Approximate values from a learned model for possibly hypothetical materials (not first-principles results)

ML-r²SCAN with HSE06's shift predicts that amorphous Co58Si25Ta17 oxide (remark: a learned potential made the glass; this method failed a lab check) has an estimated band gap energy by the Tauc method of 4.29 eV.